Neural-network predictions (not first-principles results)

We ran ML-r2SCAN on a (10-13)-oriented trigonal AgAlO2 surface (No. 157) (from the bulk band edges) and found that its IP is 5.11 eV.
We ran ML-HSE06 on a (2-1-13)-oriented rhombohedral Zn2PtO4 surface (No. 148) (from the bulk band edges) and found that its IP is 7.07 eV.
We ran ML-HSE06 on a (112)-oriented tetragonal Ba3Ti2S7 surface (No. 139) (from the bulk band edges) and found that its IP is 5.36 eV.
We ran ML-r2SCAN on a (01-1)-oriented triclinic Ac2Ge2O7 surface (No. 2) (from the bulk band edges) and found that its IP is 6.85 eV.